ML estimates for known or invented materials:

ML-r2SCAN with hybrid band edges run on GaN channel with an a-Ti0.6Nb0.4O2.2 dielectric (remark: a learned potential made the glass; this method failed a lab check) finished: conduction-band offset ΔE_c (Ti0.6Nb0.4O2.2 minus GaN) = 0.70 eV
ML-DD-RSH-CAM run on Bi2Mg4O9 (P-3c1), Li on Mg's site (remark: further charges may be stable) finished: (0/−) defect level above the top of the valence band = 2.01 eV
ML-r2SCAN+rVV10 with HSE06 band edges run on Cd2GeSiAs4 (I-4), Ga on Si's site (remark: further charges may be stable) finished: (0/−) defect level above the top of the valence band = 0.00 eV
ML-HSE06 run on monoclinic Zn3Se2S (No. 9), substitutional Li impurity at the Zn site (remark: further charges may be stable) finished: (0/−) defect level above the top of the valence band = 0.06 eV
ML-r2SCAN+rVV10 with HSE06 band edges run on rhombohedral NaScO2(0001)/tetragonal Sr3Ti2O7(001) finished: VBM of NaScO2 relative to Sr3Ti2O7 = -0.14 eV
ML-r2SCAN run on monoclinic ordered K0.75Na0.25Si (No. 14) finished: hole eff. mass = 2.12 mₑ
ML-r2SCAN+rVV10 with HSE06 band edges run on cubic PbS(100)/trigonal Pd3P2S8(0001) finished: VBM of PbS relative to Pd3P2S8 = 2.39 eV
ML-PBEsol + spin-orbit coupling run on orthorhombic Y8Er6Nb3Ga2Co12 (No. 71) finished: ρ(300 K) = 107 μΩ·cm
ML-r2SCAN run on crystalline RhTaN2 electrode on a-ZrO2 (remark: a learned potential made the glass) finished: rigid work of separation = 2.23 J m⁻²
ML-PBEsol+U run on monoclinic Zn3Al2S6 (No. 5) finished: static dielectric constant κ = 8.3
ML-r2SCAN run on orthorhombic Sn6Ag5Ga (No. 71) finished: plasma frequency = 6.80 eV
ML-r2SCAN run on ErMo6Se8 (R-3) finished: shear modulus μ = 37.7 GPa
an ML model of a dielectric-dependent hybrid + spin-orbit coupling run on β-Al0.5Ga1.5O3/β-Al1.25Ga0.75O3 on β-In0.25Ga1.75O3(010) (remark: this method failed a lab check) finished: VBM of β-Al0.5Ga1.5O3 relative to β-Al1.25Ga0.75O3 = 0.15 eV
ML-HSE06 run on tetragonal Cs3(NH3)4F3 (No. 124) finished: predicted bandgap energy = 6.17 eV
ML-r2SCAN with hybrid band edges run on 4H-SiC channel with an a-Lu0.7Ta0.3O1.8 dielectric (remark: a learned potential made the glass; this method failed a lab check) finished: conduction-band offset ΔE_c (Lu0.7Ta0.3O1.8 minus 4H-SiC) = 0.38 eV
ML-r2SCAN run on rhombohedral Rh4Pt (No. 160) finished: predicted bandgap energy = 0.00 eV